Source of all values: a machine-learned model estimating the named method's output, not calculations or measurements. Some random noise has been added.

The table lists the ML-estimated r2SCAN best-site segregation energy (interface minus semiconductor interior) for substitutional Zn on the Si site located at the Si(111)/Lu3Si5 boundary (remark: an idealized interface) as -1.2 eV.
Q: What is the ML-estimated r2SCAN work of separation (relaxed separated slabs minus the joined interface, per unit area, with the impurity on its preferred side) for a layer of Ta(110) on a substrate of δ-MoN-type MoN(10-10) with 7.8 atoms of O per square nanometre sandwiched between them (remark: not checked against measurements)? A: 1.3 J/m².
The binding energy of the added interstitial for Mn at an interstitial site bound to a vacancy with four Ga on neighbouring lattice sites in Si (remark: all defects neutral), according to ML-estimated HSE06, is 1.8 eV.
Using ML-estimated HSE06, we find that the neutral binding energy (referenced to the two isolated neutral defects, positive if pairing is favoured) for the Cu vacancy paired with substitutional Ca on the Cu site at nearest-neighbour distance in Cu2O (Pn-3m) is 2.7 eV.
The short answer is that the ML-estimated r2SCAN interfacial segregation energy (energy at the preferred interface site, taking the semiconductor interior as zero) for an interface between amorphous Ga0.9Al0.1O1.5 and Si(001) containing W at an interstitial site (remark: an idealized interface; a learned potential made the glass) is about -0.5 eV.
The short answer is that the ML-estimated r2SCAN best-site segregation energy for an interstitial Ag atom placed at the CoSi-on-SiGe(110) interface (remark: an idealized interface) is -2.4 eV.
The table lists the ML-estimated r2SCAN relaxed work of separation (impurity left on the energetically preferred surface) for the In(101)/β-YF3-type YF3(111) interface with 7.6e14 atoms/cm² of O (remark: not checked against measurements) as 1.2 J/m2.
As for the vanadium interstitial at the junction of HfSi and SiGe(110) (remark: an idealized interface), the interface segregation energy with ML-estimated r2SCAN comes out at -2.7 eV.
Modelling a single O interstitial at the plane of contact between WB2 and Si(111) (remark: an idealized interface) with ML-estimated r2SCAN, one finds that the best-site segregation energy (interface minus semiconductor interior) is about -1.0 eV.
Method: ML-estimated HSE06; property: pair binding energy; structure: the nearest-neighbour pair of As occupying one P site and a single O interstitial in zinc-blende GaP (remark: all defects neutral); value: 0.47 eV.
For the neutral binding energy (referenced to the two isolated neutral defects, positive if pairing is favoured) for the nearest-neighbour pair of interstitial Ag and substitutional Fe in silicon, the ML-estimated HSE06 value is 2.8 eV.
What does ML-estimated r2SCAN give for the solute segregation energy (energy with the dopant at its preferred interface site less that with it in the semiconductor) of an interface between Hf5Ge3 (Mn5Si3 type) and Si(001) containing a single Zn interstitial (remark: an idealized interface)? -2.3 eV.
For reference, the ML-estimated r2SCAN interface segregation energy (referenced to the dopant inside the semiconductor, negative if the best interface site attracts it) for a single Ni interstitial located at the Si(111)/La (fcc) boundary (remark: an idealized interface) is about -1.8 eV.
Note that the ML-estimated r2SCAN+rVV10 relaxed film-substrate work of separation for a film of Sn(100) on rock salt-type TaN(001) with 6.2 atoms/nm² of H at the interface (remark: this method has passed no lab check, and failed one on pairs that react) is 1.1 J/m².
The ML-estimated HSE06 number for the neutral complex binding energy of the first-neighbour pair formed by one Te atom in place of a host O atom and the Fe interstitial in Ga2O3 is about -1.0 eV.
